ML estimates for known or invented materials (not calculations).

compound & method & remark & electron barrier [eV] \\
\hline
film of a-Y2O3 on 1L MoTe2 & ML-r²SCAN with hybrid band edges & a learned potential made the glass; this method failed a lab check & 2.77 \\
film of a-Si0.9Ga0.1O1.42N0.35 on GaN & ML-r²SCAN with hybrid band edges & a learned potential made the glass; this method failed a lab check & 3.23 \\
film of a-Lu0.6Ga0.4O1.09N0.27 on Ge & ML-r²SCAN with hybrid band edges & a learned potential made the glass; this method failed a lab check & 1.74 \\
film of a-Hf0.6Pr0.4O1.31N0.33 on GaSb & ML-r²SCAN with hybrid band edges & a learned potential made the glass; this method failed a lab check; 4f levels left out & 1.97 \\
film of a-Mg0.8P0.2O1.3 on GaN & ML-r²SCAN with hybrid band edges & a learned potential made the glass; this method failed a lab check & 2.21 \\
film of a-Al0.8Ge0.2O1.6 on 1L WSe2 & ML-r²SCAN with hybrid band edges & a learned potential made the glass; this method failed a lab check & 0.78 \\
amorphous Zr0.9Ba0.1O1.9 on Si & ML-r²SCAN with hybrid band edges & a learned potential made the glass; this method failed a lab check & 1.27 \\
film of a-P2O5 on Ge & ML-r²SCAN with hybrid band edges & a learned potential made the glass; this method failed a lab check & 4.52 \\